Machine-learning estimates, not calculations

{"formula": "CaWO₄(001)/NaN₃(011̄2) junction", "xc": "estimated r²SCAN+rVV10", "W_sep [J m⁻²]": 0.57}
{"formula": "Bi(0001) on MoO3(100) (molybdite structure)", "xc": "estimated r²SCAN+rVV10", "remark": "this method failed a lab check: a work of adhesion's change between two substrates", "W_sep [J m⁻²]": 0.52}
{"formula": "TiRu(100)/hexagonal CdSe(101̄0) junction", "xc": "estimated r²SCAN+rVV10", "remark": "this method failed a lab check: work of separation", "W_sep [J m⁻²]": 1.89}
{"formula": "Pb(001)/WSi-terminated W₅Si₃(110) stack", "xc": "estimated r²SCAN+rVV10", "remark": "this method has passed no lab check, and failed one on pairs that react", "W_sep [J m⁻²]": 2.08}
{"formula": "P63/mmc Tm(0001) on P63/mcm Ta5N6(0001)", "xc": "estimated r²SCAN+rVV10", "W_sep [J m⁻²]": 3.33}
{"formula": "Nb(110)/Ti-terminated TiB₂(0001) stack", "xc": "estimated r²SCAN+rVV10", "remark": "this method has passed no lab check, and failed one on pairs that react", "W_sep [J m⁻²]": 4.91}
{"formula": "Ba(110)/Ti-terminated Ti₂SnC(0001) stack", "xc": "estimated r²SCAN+rVV10", "remark": "this method has passed no lab check, and failed one on pairs that react", "W_sep [J m⁻²]": 1.75}
{"formula": "CoGe(001)/MoO₃(100) junction", "xc": "estimated r²SCAN+rVV10", "remark": "this method failed a lab check: work of separation", "W_sep [J m⁻²]": 1.37}
{"formula": "Fd-3m ZnCr2O4(110) on Fm-3m KH(100)", "xc": "estimated r²SCAN+rVV10", "W_sep [J m⁻²]": 1.09}
{"formula": "TmAu(111)/LaB₆(111) junction", "xc": "estimated r²SCAN+rVV10", "W_sep [J m⁻²]": 2.06}
{"formula": "Na₃As(101̄0)/ZrSe₂(0001) junction", "xc": "estimated r²SCAN+rVV10", "W_sep [J m⁻²]": 0.5}
{"formula": "RbAgO(110)/ZnSnF₆(011̄2) junction", "xc": "estimated r²SCAN+rVV10", "W_sep [J m⁻²]": 0.59}
{"formula": "PbTe(110)/InGaP₂(112) [zincblende (110)] junction", "xc": "estimated r²SCAN+rVV10", "W_sep [J m⁻²]": 0.46}
{"formula": "Pd(100)/Al(100) junction", "xc": "estimated r²SCAN+rVV10", "W_sep [J m⁻²]": 5.56}
{"formula": "V₃S(110)/Ca₃PN(100) junction", "xc": "estimated r²SCAN+rVV10", "remark": "this method failed a lab check: work of separation", "W_sep [J m⁻²]": 1.81}
{"formula": "Cr₅B₃(112)/ZnSiN₂(100) junction", "xc": "estimated r²SCAN+rVV10", "remark": "this method failed a lab check: work of separation", "W_sep [J m⁻²]": 2.78}
{"formula": "SrSn(010)/Na₂HgO₂(001) junction", "xc": "estimated r²SCAN+rVV10", "remark": "this method failed a lab check: work of separation", "W_sep [J m⁻²]": 0.7}
{"formula": "rhombohedral MoS₂(0001)/LaOF(101) junction", "xc": "estimated r²SCAN+rVV10", "W_sep [J m⁻²]": 0.34}
{"formula": "P-6m2 LiPd(0001) on Fm-3m Cu(100)", "xc": "estimated r²SCAN+rVV10", "W_sep [J m⁻²]": 3.08}
{"formula": "BaAg₅(101̄0)/Ni₃N(101̄1) junction", "xc": "estimated r²SCAN+rVV10", "W_sep [J m⁻²]": 2.77}
{"formula": "CoPt(101)/BaHI(001) junction", "xc": "estimated r²SCAN+rVV10", "remark": "this method failed a lab check: work of separation", "W_sep [J m⁻²]": 0.77}
{"formula": "Sb₂Te(0001)/NbAu₂(101̄0) junction", "xc": "estimated r²SCAN+rVV10", "W_sep [J m⁻²]": 2.14}
{"formula": "YSF(101̄0)/PrOI(001) junction", "xc": "estimated r²SCAN+rVV10", "W_sep [J m⁻²]": 0.18}
{"formula": "NdGa₂(101̄1)/AuSn(0001) junction", "xc": "estimated r²SCAN+rVV10", "W_sep [J m⁻²]": 2.21}
{"formula": "TiN(001)/O-terminated PdCoO₂(0001) stack", "xc": "estimated r²SCAN+rVV10", "remark": "this method has passed no lab check, and failed one on pairs that react", "W_sep [J m⁻²]": 3.63}
{"formula": "Hf₂Si(101)/YGe₃(010) junction", "xc": "estimated r²SCAN+rVV10", "W_sep [J m⁻²]": 3.17}
{"formula": "Sr₂ZnN₂(001)/KBiS₂(112̄0) junction", "xc": "estimated r²SCAN+rVV10", "W_sep [J m⁻²]": 0.48}
{"formula": "Pm-3m VTc(100) on R-3m KPrS2(10-14)", "xc": "estimated r²SCAN+rVV10", "remark": "this method failed a lab check: work of separation", "W_sep [J m⁻²]": 1.6}
{"formula": "ScSb(100)/SrMg₂Bi₂(0001) junction", "xc": "estimated r²SCAN+rVV10", "remark": "this method failed a lab check: work of separation", "W_sep [J m⁻²]": 0.85}
{"formula": "Pd₂Ge(101̄0)/hexagonal Co(101̄0) junction", "xc": "estimated r²SCAN+rVV10", "W_sep [J m⁻²]": 3.28}
{"formula": "Zr(0001)/Rb₃AuO(110) junction", "xc": "estimated r²SCAN+rVV10", "remark": "this method failed a lab check: work of separation", "W_sep [J m⁻²]": 1.56}
{"formula": "YB₁₂(111)/NiAl(111) junction", "xc": "estimated r²SCAN+rVV10", "W_sep [J m⁻²]": 4.16}